Every entry in this file is a machine-learned estimate of what the listed functional would return, not a calculated or measured result. Some random noise has been added.

The segregation energy (final minus initial energy as the dopant leaves the semiconductor interior for the best interface site) obtained with ML-estimated r2SCAN for the Pd_i defect where Cd (hcp) meets Si(001) (remark: an idealized interface) is -1.8 eV.
Turning to one P atom in place of a host Si atom at the Si(110) face beneath a layer of YPt2 (remark: an idealized interface), the ML-estimated r2SCAN segregation energy amounts to -1.2 eV.
The value we adopt for the ML-estimated r2SCAN solute segregation energy (energy with the dopant at its preferred interface site less that with it in the semiconductor) of the C_Ge substitutional defect at the Ca5Si3/Ge(111) interface (remark: an idealized interface) is -0.11 eV.
With the ML-estimated r2SCAN functional, the segregation energy for an extra Mn atom between lattice sites placed at the CuGa2-on-Si(111) interface (remark: an idealized interface) works out to -1.70 eV.
